Surrogate-model predictions

One C atom in place of a host O atom as a nearest neighbour of Re on the Hf sublattice in monoclinic HfO2 was studied in ML-HSE06, where its charge-conserving binding energy for C_O(+4) + Re_Hf(+2) → C_O–Re_Hf(+6) equals -1.08 eV.

Within ML-HSE06, the Ga_N-Na_i complex in Si2N2O (Cmc21) is found to have a binding energy (positive if they attract) (Fermi level at the valence band's top) of -0.97 eV.